These calculated values have been blurred a little, so none is exact.

Going by approximate HSE, the migration barrier in all three dimensions for Sn_{i} diffusion in GaAs (net charge 0) (remark: The lowest form's or the saddle's largest moves, in the smaller cell and then in HSE06, add up to over 0.8 Å, so HSE06's value is less sure) should be 0.61 eV.
In approximate HSE, the E_bind (Fermi energy at the conduction band edge, positive if bound) associated with a pair made of an Al-for-Ga substitution and an O-site vacancy (AlGa–VO) in ZnGaInO4 (P2/m, #10, compositionally ordered alloy) is about 0.0 eV.
Within the approximate r²SCAN approximation, the barrier to migration in the [1 1 0] direction for vacancy-mediated Sr diffusion on the Ge sublattice in rutile GeO2 (P42/mnm, #136, net charge -6) (remark: The guest and the vacancy have formal charges of one sign, so they may repel, and be kept together only by the definition) takes the value about 2.27 eV.
Estimated E_bind ((V_{Hf}–H_{i})× formed from V_{Hf}′ + H_{i}•, positive if bound) for a pair made of a Hf-site vacancy and a H interstitial defect (V_{Hf}–H_{i}) in ordered Hf0.5Zr0.5O2 (Pc, #7, compositionally ordered alloy) (remark: the host may rearrange around v_Hf–H_i(0); the host may rearrange around v_Hf(-1); v_Hf can rearrange into a lower defect) (approximate HSE): about 1.21 eV.
Here the energy at the top of the highest solute-atom jump for vacancy-mediated O diffusion on the C sublattice in 4H-SiC (P63mc, #186, net charge 0) is given by approximate r²SCAN as 2.63 eV.
This section concerns a Hf-for-Al substitution (HfAl) in alpha-Al2O3 (R-3c, #167), whose (+/0) defect level above the top of the valence band in approximate HSE is about 7.18 eV.
If you need the migration barrier in all three dimensions for Cr_{i} diffusion in garnet Al5Y3O12 (Ia-3d, #230, triply positive, unpaired electrons: 3), approximate HSE gives 1.9 eV.
